# Predictions of a model fitted to DFT for real and hypothetical materials

When In29Sb6Se65 glass is calculated with ML-r²SCAN with HSE06's shift (remark: a learned potential made the glass; this method failed a lab check), the estimated band gap energy by the Tauc method is 1.33 eV. When amorphous Hf76Ti13Nb11 oxide is calculated with ML-r²SCAN with HSE06's shift (remark: a learned potential made the glass; this method failed a lab check), the estimated band gap energy by the Tauc method is 4.28 eV. We ran ML-r²SCAN with HSE06's shift on amorphous Ta67Y33 oxynitride with 13% N (remark: a learned potential made the glass; this method failed a lab check) and found that its estimated band gap energy by the Tauc method is 4.04 eV. We ran ML-r²SCAN with HSE06's shift on amorphous Y82Hf18 oxynitride with 12% N (remark: a learned potential made the glass; this method failed a lab check) and found that its estimated band gap energy by the Tauc method is 3.90 eV. We ran ML-r²SCAN with HSE06's shift on glassy In73Hf17Ge10 (remark: a learned potential made the glass; this method failed a lab check) and found that its estimated band gap energy by the Tauc method is 1.53 eV. We ran ML-r²SCAN with HSE06's shift on Sn3Sb14Se83 glass (remark: a learned potential made the glass; this method failed a lab check) and found that its estimated band gap energy by the Tauc method is 1.25 eV. We ran ML-r²SCAN with HSE06's shift on amorphous Zr82Ni11Nb7 oxide (remark: a learned potential made the glass; this method failed a lab check) and found that its estimated band gap energy by the Tauc method is 4.54 eV. When As4Te57Se39 glass is calculated with ML-r²SCAN with HSE06's shift (remark: a learned potential made the glass; this method failed a lab check), the estimated band gap energy by the Tauc method is 0.66 eV. When (SnO2)0.57(Al2O3)0.212(HfO2)0.218 glass is calculated with ML-r²SCAN with HSE06's shift (remark: a learned potential made the glass; this method failed a lab check), the estimated band gap energy by the Tauc method is 3.47 eV. When glassy Hf46Ta45As9 is calculated with ML-r²SCAN with HSE06's shift (remark: a learned potential made the glass; this method failed a lab check), the estimated band gap energy by the Tauc method is 2.74 eV. We ran ML-r²SCAN with HSE06's shift on Ge45Si14Te41 glass (remark: a learned potential made the glass; this method failed a lab check) and found that its estimated band gap energy by the Tauc method is 0.53 eV. We ran ML-r²SCAN with HSE06's shift on Hf0.44Si0.31Al0.2Y0.05O0.823N0.701 glass (remark: a learned potential made the glass; this method failed a lab check) and found that its estimated band gap energy by the Tauc method is 3.89 eV. We ran ML-r²SCAN with HSE06's shift on Si0.8Al0.1B0.1O0.585N0.877 glass (remark: a learned potential made the glass; this method failed a lab check) and found that its estimated band gap energy by the Tauc method is 4.93 eV. We ran ML-r²SCAN with HSE06's shift on amorphous Si63Pd37 oxide (remark: a learned potential made the glass; this method failed a lab check) and found that its estimated band gap energy by the Tauc method is 3.88 eV. We ran ML-r²SCAN with HSE06's shift on (HfO2)0.89(ZrO2)0.11 glass (remark: a learned potential made the glass; this method failed a lab check) and found that its estimated band gap energy by the Tauc method is 5.37 eV. When (Ta2O5)0.69(Sc2O3)0.31 glass is calculated with ML-r²SCAN with HSE06's shift (remark: a learned potential made the glass; this method failed a lab check), the estimated band gap energy by the Tauc method is 4.79 eV.